Please note that all values here are machine-learned estimates of the indicated method's results, not actual calculations or measurements. Some random noise has been added.

Within surrogate HSE06, the binding energy (drop in energy from two distant neutral defects to one neutral pair) for a defect pair in GeO2 (P3121) with one Te atom in place of a host O atom next to an extra Ta atom between lattice sites comes to -0.6 eV.
For a system consisting of the dopant-decorated vacancy Te2V in germanium after capturing a single Pd interstitial, the surrogate HSE06 neutral-interstitial binding energy is 1.9 eV.
Modelling the LaGe/Si(111) heterointerface hosting the N_Si substitutional defect (remark: an idealized interface) with surrogate r2SCAN, one finds that the segregation energy is about -2.9 eV.
The surrogate r2SCAN+rVV10 result for the separation energy per unit area (after relaxation, impurity kept on the side that minimizes the energy) of a film of K(110) on MoC(10-11) (tungsten carbide structure) with 6.6e14 H atoms per square centimetre at the interface (remark: this method has passed no lab check, and failed one on pairs that react) is about 1.2 J/m².
For Bi substituting for W with a single Cr interstitial as its nearest neighbour in bulk 2H-WS2, the pairing energy (isolated neutral defects minus neutral pair, positive if bound) expected from surrogate HSE06 is 2.2 eV.
The surrogate r2SCAN number for the dopant segregation energy (positive if the dopant prefers the semiconductor interior to every interface site) of the Ti interstitial sitting between the Li film and the SiGe(001) surface (remark: an idealized interface) is -0.4 eV.
Density functional theory with surrogate HSE06 puts the neutral-state binding energy for a pair of adjacent defects in hafnon, HfSiO4 comprising In at a site normally held by Hf and a single Al atom replacing Hf at 0.2 eV.
We consider an interstitial Pd atom at the plane of contact between Ni2Ge and Si(110) (remark: an idealized interface), for which the surrogate r2SCAN segregation energy is about -1.6 eV.
With exchange and correlation described by surrogate r2SCAN+rVV10, the relaxed separation work for Sn(100) on FeB-type HfSi(210) with S at a dose of 1.3e15 cm^-2 trapped beneath the film (remark: this method has passed no lab check, and failed one on pairs that react) is 1.2 J/m2.
The surrogate r2SCAN+rVV10 functional places the impurity-modified work of separation for an overlayer of Sn(100) on zircon-type ZrSiO4(101) with an amount of Cl equivalent to 0.60 ML at the buried interface (remark: this method failed a lab check: a work of adhesion's change between two substrates) at about 1.4 J/m2.
